Estimated by a model fitted to DFT

According to ML-r2SCAN+rVV10, orthorhombic SiSe$_2$(010) grown on cubic CsF(100) has a separation work of 0.17 J/m2.

According to ML-r2SCAN+rVV10, Ti(0001) on a baddeleyite-structured ZrO$_2$($\bar{1}$11) substrate (remark: this method failed a lab check: a work of adhesion's change between two substrates) has an ideal work of separation (W$_{sep}$) of 2.57 J/m2.

According to ML-r2SCAN+rVV10, cubic La(111) grown on cubic LaZn(100) has a separation work of 2.05 J/m2.

According to ML-r2SCAN+rVV10, Pt(001) on a ZrSi(210) substrate (remark: this method has passed no lab check, and failed one on pairs that react) has an ideal work of separation (W$_{sep}$) of 4.53 J/m2.